Estimates for ideal, clean interfaces

ilmenite-type CaSnO3(10-14) covered by Be(10-11) | surrogate r2SCAN+rVV10 (remark: this method failed a lab check: work of separation) | work of separation 2.03 J/m^2
BAs(110) covered by YbSi2(11-21) | surrogate r2SCAN+rVV10 (remark: this method failed a lab check: work of separation) | work of separation 1.95 J/m^2